Estimates from a network trained on simulations for possibly hypothetical materials (not calculations):

We ran ML-r2SCAN on SiTa (Pm-3m, #221) and found that its real permittivity ε′ at 633 nm is -7.2. We ran ML-r2SCAN on Pu2Sn2O5S2 (I4/mmm, #139) and found that its real permittivity ε′ at 633 nm is 4.9. We ran ML-r2SCAN on Sr5Mg3Ga2Cu12 (P-3m1) and found that its real permittivity ε′ at 633 nm is -10.3. When SrLaSn2Pt (P4/mmm) is calculated with ML-r2SCAN, the real permittivity ε′ at 633 nm is 0.9. We ran ML-r2SCAN on Al8Tb2Bi (C2/m, #12) and found that its real permittivity ε′ at 633 nm is -8.2. When Lu2Hf4Sc3Te3Se6 (Cm, #8) is calculated with ML-r²SCAN+rVV10, the real permittivity ε′ at 633 nm is 1.3. When Ni21AlB20 (Pm-3m, #221) is calculated with ML-r2SCAN, the real permittivity ε′ at 633 nm is -0.4. When Er2Ag2Hg (P4/nmm) is calculated with ML-r2SCAN, the real permittivity ε′ at 633 nm is -3.8. We ran ML-r2SCAN on Hf3Pt12In (P4/mmm, #123) and found that its real permittivity ε′ at 633 nm is 17.7. We ran ML-r2SCAN on AgPd6Cu2 (P4_2/mnm, #136) and found that its real permittivity ε′ at 633 nm is -10.4. When Ta5Pt (Cmmm, #65) is calculated with ML-r2SCAN, the real permittivity ε′ at 633 nm is -7.6. We ran ML-r2SCAN on Ca5Pu5Ta4In4 (P6_3/mcm, #193) and found that its real permittivity ε′ at 633 nm is -2.4. We ran ML-r2SCAN on Ba2Zn4Ge5 (Fmmm) and found that its real permittivity ε′ at 633 nm is -2.0. We ran ML-r2SCAN on CaMg2Au4In (R-3m) and found that its real permittivity ε′ at 633 nm is -16.0. When Y4Fe4Al (C2/m, #12) is calculated with ML-r2SCAN, the real permittivity ε′ at 633 nm is -0.8. We ran ML-r2SCAN on Sc3Zn6Ga2 (Im-3m) and found that its real permittivity ε′ at 633 nm is -4.7. We ran ML-r2SCAN on In6PdSn (P-6m2) and found that its real permittivity ε′ at 633 nm is -33.6. When Sr2Mo3Si4 (Cmce, #64) is calculated with ML-r2SCAN, the real permittivity ε′ at 633 nm is 4.8. When La2Ni3AuSb4 (P-4m2) is calculated with ML-r2SCAN, the real permittivity ε′ at 633 nm is 1.7. We ran ML-r2SCAN on ZrTiSbAs (P6_3mc, #186) and found that its real permittivity ε′ at 633 nm is 5.4. We ran ML-r2SCAN on BaPtIn2Sn (Imm2, #44) and found that its real permittivity ε′ at 633 nm is -4.6. When CdHfB3 (Cmcm, #63) is calculated with ML-r2SCAN, the real permittivity ε′ at 633 nm is 3.9. We ran ML-r2SCAN on Y5Zr5Zn3Sn2 (P-1, #2) and found that its real permittivity ε′ at 633 nm is -1.5. When YNi2In3 (Cmcm, #63) is calculated with ML-r2SCAN, the real permittivity ε′ at 633 nm is 0.6. We ran ML-r2SCAN on Ca4Al3Cd3In2Ir2Pt2 (R3, #146) and found that its real permittivity ε′ at 633 nm is -6.2. When Ti8Mn5Cr3CoIr (I4_1md, #109) is calculated with ML-r2SCAN, the real permittivity ε′ at 633 nm is 10.0. When La35Ta7Ag16SbPd9 (P-6m2, #187) is calculated with ML-r2SCAN, the real permittivity ε′ at 633 nm is -7.6. When Sc6FePt5 (Cmmm) is calculated with ML-r2SCAN, the real permittivity ε′ at 633 nm is -5.7. When SrLaY7Si3Pd (Pmn2_1, #31) is calculated with ML-r2SCAN, the real permittivity ε′ at 633 nm is 0.8. When Ca6Al2Zn6Pt3 (P-3m1, #164) is calculated with ML-r2SCAN, the real permittivity ε′ at 633 nm is -9.8. When AuNb2Te4 (C2/m, #12) is calculated with ML-r²SCAN+rVV10, the real permittivity ε′ at 633 nm is 9.7. We ran ML-r2SCAN on TaAlGe (F222, #22) and found that its real permittivity ε′ at 633 nm is 7.8.